Neural-network predictions for real and hypothetical materials.

compound; space group; theory; cohesive energy of the solid [eV atom⁻¹]
AgBiO2; R-3m; ML-r2SCAN; 3.5
Mg2Sn3PPtRh9; No. 162; ML-r2SCAN; 5.0
Si13H15Cl2TiO2; P-1; ML-r²SCAN+rVV10; 3.8
Mn6PdSi; No. 187; ML-r2SCAN; 3.7
Rb2Ba3YbIn2Sb5; Cm; ML-r²SCAN+rVV10; 3.2
S5Ge3; No. 15; ML-r2SCAN; 3.7
MnCo3Sn2; No. 51; ML-r2SCAN; 4.0
Np2ZrSi2Se; No. 59; ML-r2SCAN; 5.5
Hf5TiIn6; No. 71; ML-r2SCAN; 4.5
CeHf7Ga8B8O40; No. 2; ML-r2SCAN; 6.6
Ca2Ac2MoO10; P-1; ML-r2SCAN; 5.9
La2Sc4Si21Sb12C15F6; Cmc21; ML-r2SCAN; 5.3
RbZn3; No. 119; ML-r²SCAN+rVV10; 1.7
SrMg2SnS6; No. 14; ML-r2SCAN; 3.9
Zr2VCu3AsP2; No. 62; ML-r²SCAN+rVV10; 5.2
Ga14H16N2S; P-1; ML-r²SCAN+rVV10; 2.9
Nb3SeIF6; P3m1; ML-r²SCAN+rVV10; 5.2
Hf3Zr3CoNi; No. 123; ML-r2SCAN; 5.9
Cd4Co3NiIr24I4; No. 2; ML-r2SCAN; 5.6
ScNb6Mo3; No. 11; ML-r2SCAN; 6.0
C10H9ClO2; No. 2; ML-r²SCAN+rVV10; 5.0
LaScNiP2; No. 164; ML-r2SCAN; 5.3
PaOsAl2; No. 11; ML-r2SCAN; 5.9
La3Cu2Ru4; No. 2; ML-r2SCAN; 5.1
Pt8Ag9; No. 71; ML-r2SCAN; 4.2
WRh6Ge; No. 123; ML-r2SCAN; 5.9
UNbGaIr2; P422; ML-r2SCAN; 6.5
ZnInS; No. 156; ML-r²SCAN+rVV10; 2.9
Zr2Ta6V3Ga5Fe7; No. 115; ML-r2SCAN; 5.5
Sc3SnSe2; P-3m1; ML-r²SCAN+rVV10; 5.0
V5Cu6Ni9Se20; No. 190; ML-r2SCAN; 4.0
GeMn3Ni12; No. 113; ML-r2SCAN; 4.5